# Learned estimates of DFT results for real and hypothetical materials (not first-principles results)

With ML-r2SCAN+rVV10, we obtain for a (110)-oriented Rb2PuO2Cl4 surface (space group C2/m) a γ_surf of 0.22 J/m^2. With ML-r2SCAN, we obtain for the (021) facet of CaI2 (calcium iodide) (space group Pbca) a γ_surf of 0.20 J/m^2. Calculations on a (102)-oriented DyHg6 surface (space group P4/mmm) with ML-r2SCAN yield a γ_surf of 0.49 J/m^2. Calculations on a (11-20)-oriented GeSi3 surface (space group R3m) with ML-r2SCAN+rVV10 yield a γ_surf of 1.67 J/m^2. With ML-r2SCAN, we obtain for the (116) surface of Sr2Mn3O4Br2 (space group I4/mmm) a γ_surf of 0.65 J/m^2. With ML-r2SCAN, we obtain for the (110) surface of LaIn4Ag (space group F-43m) a γ_surf of 0.65 J/m^2. With ML-r2SCAN+rVV10, we obtain for a (01-11)-oriented Ag2Po3TiSe6 surface (space group P-3m1) a γ_surf of 0.37 J/m^2. Calculations on a (001)-oriented Na4Y2AlCl13 surface (space group Pnma) with ML-r2SCAN yield a γ_surf of 0.18 J/m^2. With ML-r2SCAN, we obtain for a (111)-oriented Li2IrIn surface (space group F-43m) a γ_surf of 0.90 J/m^2. Calculations on a (10-1)-oriented Ni7Ga2O10 surface (space group P21/m) with ML-r2SCAN+U yield a γ_surf of 1.13 J/m^2. With ML-r2SCAN, we obtain for a (100)-oriented Tl2Ge2O5 surface (space group Fm-3) a γ_surf of 0.27 J/m^2. With ML-r2SCAN, we obtain for a (11-20)-oriented Na2La2In4Pt3 surface (space group R-3m) a γ_surf of 0.74 J/m^2.